# Properties predicted by machine learning

bcc W(100) grown on YPt2(110) / ML-r²SCAN+rVV10 (remark: this method failed a lab check) / interface separation energy: 4.49 J m⁻²
NdMg2(111) grown on OsAl2(001) / ML-r²SCAN+rVV10 (remark: this method failed a lab check) / interface separation energy: 2.32 J m⁻²
Ag2SiO3(001) grown on δ-NbN(100) / ML-r²SCAN+rVV10 (remark: this method failed a lab check) / interface separation energy: 2.10 J m⁻²
F-43m LiZnP(110) on R-3m KErS2(10-14) / ML-r²SCAN+rVV10 (remark: this method failed a lab check) / interface separation energy: 0.71 J m⁻²